Surrogate-model predictions

film of PdCu3 (111) on SrO (100); surrogate r2SCAN+rVV10 (remark: this method failed a lab check: work of separation); ideal work of separation (W_sep) 0.89 J m-2
film of NaCl (110) on SrMoO4 (001); surrogate r2SCAN+rVV10; ideal work of separation (W_sep) 0.46 J m-2
P6/mmm TiB2(10-12) on Im-3m Cr(100); surrogate r2SCAN+rVV10; ideal work of separation (W_sep) 5.02 J m-2
film of Ni3P (100) on ScPt (110); surrogate r2SCAN+rVV10; ideal work of separation (W_sep) 3.12 J m-2
film of LaSeF (0001) on Li3P (0001); surrogate r2SCAN+rVV10; ideal work of separation (W_sep) 1.16 J m-2
film of PmPo (100) on rhombohedral LaAlO3 (10-14); surrogate r2SCAN+rVV10 (remark: this method failed a lab check: work of separation); ideal work of separation (W_sep) 1.28 J m-2
film of Ru (10-11) on FeSn (20-21); surrogate r2SCAN+rVV10; ideal work of separation (W_sep) 3.99 J m-2
film of Mg (0001) on cubic CdSe (110); surrogate r2SCAN+rVV10 (remark: this method failed a lab check: work of separation); ideal work of separation (W_sep) 0.74 J m-2
film of Hf (10-10) on Co2B (211); surrogate r2SCAN+rVV10; ideal work of separation (W_sep) 4.74 J m-2
film of Pd (100) on PtCoO2 (01-12); surrogate r2SCAN+rVV10; ideal work of separation (W_sep) 2.46 J m-2
film of W5Si3 (110) on LiAlSi (110); surrogate r2SCAN+rVV10 (remark: this method failed a lab check: work of separation); ideal work of separation (W_sep) 2.88 J m-2
Cmcm ZrGe2(001) on I4/mcm Mo2B(101); surrogate r2SCAN+rVV10; ideal work of separation (W_sep) 3.45 J m-2